Estimated by a model fitted to DFT

4H-SiC, chlorine at a carbon site next to a Ti_C substitution by surrogate HSE06 -> binding energy (positive if they attract) (Cl_C(-1) + Ti_C(0) → Cl_C–Ti_C(-1)) 0.53 eV
monoclinic HfO2, scandium at a hafnium site beside a nitrogen atom occupying an oxygen site by estimated HSE06 -> binding energy (positive if they attract) (Fermi level at mid-gap) -0.4 eV
CuAu-type InGaAs2, interstitial Ga beside Hf in place of one In atom, an ordered alloy by surrogate HSE06 -> binding energy (positive if they attract) (Fermi level at mid-gap) -0.03 eV
ZB InP, S_P substitutional defect in the first coordination shell of Ga occupying one P site by surrogate HSE06 -> binding energy in the neutral charge state 0.93 eV
α-quartz SiO2, single C atom replacing Si and the Li_i defect side by side by surrogate HSE06 -> fixed-charge binding energy for C_Si(+1) + Li_i(+1) → C_Si–Li_i(+2) -0.51 eV
Si-I, Bi_Si-Ta_Si complex by surrogate HSE06 -> binding energy of the +2 complex -0.23 eV
wurtzite GaN (P63mc), first-neighbour pair formed by a single C interstitial and the Hf_Ga substitutional defect by ML-predicted HSE06 -> energy gain upon Hf_Ga(+1) + C_i(+2) → Hf_Ga–C_i(+3) -0.84 eV
Hf0.5Zr0.5O2 in hafnia's polar orthorhombic form, with Hf and Zr in alternate (001) planes, Ga on Hf's site next to interstitial Fe by ML-predicted HSE06 -> energy gain upon Ga_Hf(-1) + Fe_i(+3) → Ga_Hf–Fe_i(+2) 1.37 eV
monoclinic ZrO2, Cu_i-Cu_i complex by ML-HSE06 -> neutral binding energy 1.16 eV
wurtzite AlN, As at an Al site paired with Se substituting for N by surrogate HSE06 -> binding energy for As_Al(0) + Se_N(+1) → As_Al–Se_N(+1) 0.8 eV
rutile SnO2, nearest-neighbour pair of Ge at a site normally held by Sn and the Cu interstitial by surrogate HSE06 -> binding energy for Ge_Sn(+1) + Cu_i(+2) → Ge_Sn–Cu_i(+3) 0.18 eV
bixbyite In2O3, substitutional N on the O site paired with Fe on the In sublattice at nearest-neighbour distance by ML-HSE06 -> binding energy in the neutral charge state 0.35 eV